Source of all values: a machine-learned model estimating the named method's output, not calculations or measurements. Some random noise has been added.

In ML-estimated HSE06, the pair dissociation energy (energy needed to split the neutral pair into isolated neutral defects) associated with In substituting for Cd in the first coordination shell of the Sc_i defect in zinc-blende CdTe is 0.7 eV.
In the case of Si containing the Mo_i defect attached to a dopant-vacancy complex of composition PV, the attachment energy (one extra neutral interstitial joining a neutral cluster, positive if bound) from ML-estimated HSE06 is 2.9 eV.
Checked the ML-estimated HSE06 sequential binding energy (energy with which the preformed neutral cluster holds one further neutral interstitial) for an extra Cu atom between lattice sites attached to a vacancy whose nearest neighbours include four N in silicon and got 0.8 eV.
According to ML-estimated r2SCAN, the relaxed separation work (lower of the values for leaving the impurity on the film or on the substrate) for Nb(110) in contact with Ta2C(01-11) (anti-CdI2 structure) across an interface containing 10.3 atoms/nm² of B (remark: not checked against measurements) equals about 4.77 J/m2.
ML-estimated r2SCAN predicts the best-site segregation energy (interface minus semiconductor interior) for an interstitial Cl atom at the interface of Ge(111) with an overlayer of CoSi (remark: an idealized interface) to be about -2.5 eV.
For a system consisting of the nearest-neighbour configuration of one B atom in an interstitial position and the Hf_Si substitutional defect in SiGe (F-43m), the ML-estimated HSE06 association energy (energy released on pairing, with all species neutral) is about 1.19 eV.
Question: For S at an interstitial site where GdSi (FeB type) meets Ge(110) (remark: an idealized interface), what is the interfacial segregation energy (energy at the preferred interface site, taking the semiconductor interior as zero) in ML-estimated r2SCAN? Answer: -2.8 eV.
Here the relaxed separation work for Ca(111) on Ti-ended Ti2AlC(0001) (211 MAX structure) with C impurities at 4.1e14 cm⁻² trapped beneath the film (remark: not checked against measurements) is given by ML-estimated r2SCAN as 2.45 J/m2.
The entry for a layer of Cr(110) on a substrate of WB(112) (α-MoB structure) with 7.8e14 Cr atoms per square centimetre sandwiched between them (remark: not checked against measurements) records the ML-estimated r2SCAN relaxed separation work (lower of the values for leaving the impurity on the film or on the substrate) as about 3.85 J/m².
[ML-estimated r2SCAN] The work of separation after relaxation for the NiAl(110)/B-ended aluminium diboride-type YB2(0001) stack with 13.8 atoms of H per square nanometre between the layers (remark: not checked against measurements) is 0.58 J/m².
In ML-estimated HSE06, the defect binding energy (pair and separate parts all uncharged, positive means bound) associated with a complex of the W_i defect and an interstitial O atom at nearest-neighbour separation in wurtzite BeO is 5.9 eV.
The ML-estimated HSE06 value of the incremental binding energy (separate cluster and interstitial minus the combined complex, all neutral) for the Co interstitial trapped by the dopant-decorated vacancy Ga4V in Si is about 1.9 eV.
ML-estimated HSE06 puts the neutral-pair binding energy (positive when the pair is more stable than its separate neutral parts) for the Cl-on-C substitution with an interstitial Cl atom as its nearest neighbour in diamond at about 4.78 eV.
With the ML-estimated HSE06 functional, the binding energy (neutral pair relative to its separate neutral parts, positive if bound) for the nearest-neighbour pair of a single Te atom replacing O and Ni at an interstitial site in BeO (P63mc) works out to about 1.5 eV.
The value we adopt for the ML-estimated HSE06 association energy (energy released on pairing, with all species neutral) of S substituting for O immediately neighbouring one Ti atom in place of a host Zr atom in monoclinic ZrO2 is about 1.35 eV.
Density functional theory with ML-estimated HSE06 puts the trap binding energy (last interstitial only, all species neutral, positive if trapped) for a vacancy with four N on neighbouring lattice sites in Ge (Fd-3m) with a single Pt interstitial attached at about 0.68 eV.
The ML-estimated HSE06 pairwise binding energy for a defect pair in ZnS (F-43m) with the Si_S substitutional defect next to W substituting for Zn (remark: all defects neutral) is 4.29 eV.
